Predictions of a model fitted to DFT for possibly hypothetical materials (not simulated directly):

compound & space group & method & remark & predicted band gap [eV] \\
\hline
TiMnPtAg & F-43m & ML-HSE06 & - & 0.0 \\
trigonal Yb4InGa3N8 & P3_121, no. 152 & ML-HSE06 & - & 2.5 \\
triclinic Nd6Ge4S17 & P-1, no. 2 & ML-HSE06 & 4f levels left out & 2.9 \\
orthorhombic YO2 & Pna2_1, no. 33 & ML-HSE06 & - & 5.9 \\
triclinic Cs5AgP2 & P1, no. 1 & ML-HSE06 & - & 1.1 \\
tetragonal Rb4Cd3F12 & P4/n, no. 85 & ML-HSE06 & - & 0.0 \\
triclinic Mg6Zn3Ge2Se6S5 & P1, no. 1 & ML-HSE06 & - & 2.2 \\
Pd4Ag3As & I4/mmm & ML-HSE06 & - & 0.0 \\
Co2(BrH2)F3 & Pmn21 & ML-HSE06 & - & 4.2 \\
PbCdF4 & Cmc21 & ML-HSE06 & - & 5.3 \\
orthorhombic MgGa2Br6Cl2 & Pbca, no. 61 & ML-HSE06 & - & 4.7 \\
orthorhombic AgFe2F7 & Imma, no. 74 & ML-HSE06 & - & 2.8 \\
GaTeBr & Pmn21 & ML-HSE06+D3 & - & 2.8 \\
monoclinic K4GaSbSe3 & P2_1, no. 4 & ML-HSE06 & - & 2.2 \\
tetragonal CdAu2SiS4 & P-4, no. 81 & ML-HSE06 & - & 2.8 \\
orthorhombic Pb2ZnSe3 & Immm, no. 71 & ML-HSE06 & - & 0.7 \\
orthorhombic Mg2CdZn2Se5 & Imm2, no. 44 & ML-DD-r²SCANH with spin-orbit coupling & - & 3.0 \\
Zr2Nb5MoN4 & R-3m & ML-HSE06 & - & 0.0 \\
tetragonal Zn4P2BrCl & I-42m, no. 121 & ML-HSE06 & - & 2.6 \\
monoclinic Sr2SiAg2Bi2Te7 & P2_1/m, no. 11 & ML-HSE06 & - & 0.9 \\
AgInTeSe & I212121 & ML-HSE06 & - & 0.9 \\
BaTbFe2O5 & Pmma & ML-HSE06 & 4f levels left out & 2.0 \\
triclinic YMo5ReSe8 & P1, no. 1 & ML-G0W0 with spin-orbit coupling & - & 1.1 \\
tetragonal ThNi2Sn2 & P4/nmm, no. 129 & ML-HSE06 & - & 0.0 \\
rhombohedral Li2HfTeO6 & R3, no. 146 & ML-HSE06 & - & 5.0 \\
tetragonal AgNiPtF6 & P4_2nm, no. 102 & ML-HSE06 & - & 1.7 \\
monoclinic K7La3V21SbTe24 & Cc, no. 9 & ML-HSE06 & - & 1.0 \\
rhombohedral RaSr4O5 & R-3m, no. 166 & ML-HSE06 & - & 4.1 \\
triclinic CaF2·4H2O & P-1, no. 2 & ML-HSE06 & - & 7.5 \\
monoclinic Cs2Cr2W3O12 & C2/m, no. 12 & ML-HSE06 & - & 1.9 \\
rhombohedral La53Er & R3m, no. 160 & ML-HSE06 & 4f levels left out & 0.0 \\
Sc4MoW3N12 & R3 & ML-HSE06 & - & 2.3 \\